Task: estimate the ML-r²SCAN and r²SCAN+rVV10 result for K3Hg3Ge2SbS9 (space group P-1).
Answer: optical dielectric constant 5.4

Q: What does ML-HSE06 give for Li4CdZnS4 (space group #111)?
A: The optical dielectric constant is 4.4.

Task: estimate the ML-HSE06 result for SrPbSe2 (space group I41/amd).
Answer: optical dielectric constant 9

Task: estimate the ML-HSE06 result for Na2PbO2 (space group C2/c).
Answer: optical dielectric constant 3.9